None of the values below was calculated or measured; each is a machine-learned estimate of what the named method would yield. Some random noise has been added.

Property: relaxed film-substrate work of separation; system: an overlayer of Ru(0001) on Si-ended X1 oxyorthosilicate-type La2SiO5(010) with an amount of S equivalent to 0.20 ML at the buried interface (remark: not checked against measurements); ML-estimated r2SCAN value: 0.1 J/m².
With exchange and correlation described by ML-estimated r2SCAN+rVV10, the separation energy per unit area (after relaxation, impurity kept on the side that minimizes the energy) for an interface holding H at 10.3 atoms per nm² between Sn(100) and rock salt-type VC(110) (remark: this method has passed no lab check, and failed one on pairs that react) is 0.8 J/m².
For substitutional vanadium directly beside a substitutional Sn atom in silicon (remark: all defects neutral), ML-estimated HSE06 gives the pair binding energy as 0.56 eV.
At the ML-estimated HSE06 level, the pair dissociation energy (energy needed to split the neutral pair into isolated neutral defects) for Si containing a single Cu interstitial and a substitutional Bi atom as nearest neighbours is -0.06 eV.
For the Au(001)/GeO2(100) (rutile structure) stack with 2.6e14 H atoms per square centimetre between the layers (remark: not checked against measurements), the relaxed adhesion energy (work per area to split the interface, minimized over which surface keeps the impurity) at the ML-estimated r2SCAN level of theory is 0.2 J/m².
Property: neutral-state binding energy; system: a single Au interstitial and a single Pt interstitial side by side in Ge; ML-estimated HSE06 value: 1.0 eV.
In the ML-estimated r2SCAN description of the RhSi/SiGe(001) heterointerface hosting an extra B atom between lattice sites (remark: an idealized interface), the best-site segregation energy (interface minus semiconductor interior) is -3.3 eV.
Result for YF3(001) (β-YF3 structure) coated with CuPd(110), with 9.2 atoms/nm² of Mg at the boundary (remark: this method failed a lab check: a work of adhesion's change between two substrates), ML-estimated r2SCAN+rVV10 level, relaxed film-substrate work of separation: about 1.3 J/m2.
In this work, the neutral complex binding energy for monoclinic HfO2 containing the Pd interstitial and Ca substituting for Hf as nearest neighbours at the ML-estimated HSE06 level is 5.4 eV.
Note that the ML-estimated HSE06 pair binding energy (energy of the isolated neutral defects minus that of the neutral pair) for AlN (P63mc) with Au at a site normally held by Al sitting right next to one S atom in place of a host N atom is about 4.6 eV.
For the relaxed film-substrate work of separation for the Co(0001)/Al-ended LiAlO2(101) (γ-LiAlO2 structure) junction incorporating Cl at 0.31 monolayer coverage (remark: not checked against measurements), the ML-estimated r2SCAN value is 0.2 J/m2.
